Machine-learned estimates follow: all values approximate what the named method would give, and none is a calculation or measurement. Some random noise has been added.

Estimated minimum segregation energy (interface minus semiconductor interior, at the most favourable site) for the Ru interstitial at an interface site in the Y5Ge3 (Mn5Si3 type)/Si(001) stack (remark: an idealized interface) (surrogate r2SCAN): -2.2 eV.
For reference, the surrogate HSE06 defect binding energy (pair and separate parts all uncharged, positive means bound) for the first-neighbour pair formed by one Mg atom in place of a host La atom and Fe at an interstitial site in hexagonal La2O3 is about 4.84 eV.
The surrogate HSE06 number for the binding energy (energy released when two neutral defects form a neutral pair) of a pair of adjacent defects in C comprising S at an interstitial site and the Mg-on-C substitution is 6.7 eV.
Surrogate HSE06 interstitial trapping energy (energy before capture minus energy after, neutral charge states throughout) for the C interstitial trapped by a vacancy decorated with two Se on adjacent substitutional sites in Ge (Fd-3m): 1.7 eV.
The surrogate r2SCAN+rVV10 value of the relaxed film-substrate work of separation for a layer of Mg(0001) on a substrate of rhombohedral oxyfluoride-type YOF(0001) with 4.6 atoms of F per square nanometre sandwiched between them (remark: this method failed a lab check: a work of adhesion's change between two substrates) is 0.9 J/m2.
